# Learned estimates of DFT results for known or invented materials

With ML-r²SCAN, we obtain for CsNi4(BO3)3 (P2/c, no. 13) (absolute temperature 300 K) a lattice part of the thermal conductivity along c of 3.6 W/m·K.

Calculations on a (101)-oriented CaHf(VO4)2 surface (C2/m, no. 12) with ML-r²SCAN yield an occupied surface-state level above the bulk VBM of 0.403 eV.

Calculations on H10C8Br3Cl3O10 (Ama2) with ML-r2SCAN + spin-orbit coupling yield a VB spin splitting of 0.43 meV.

With ML-r2SCAN+rVV10, we obtain for Sr20Ag33 (Cm, no. 8) an elastic tensor component C66 of 16.1 GPa.

With ML-r2SCAN shifted to the HSE06 gap, we obtain for KRb2PaF8 (I-4m2, no. 119) a 589 nm refractive index of 1.49.

With ML-r2SCAN+rVV10, we obtain for Sr6PoSe5 (C2/m, no. 12) a zero-point vibrational energy of 20.7 meV/atom.

With ML-r²SCAN, we obtain for BaSr2Sb2 (I4/mmm, no. 139) a universal anisotropy of 3.3.

Calculations on Sc2MoO6 (Fmm2, no. 42) with ML-r²SCAN yield a hole polaron effective mass of 6.1 m0.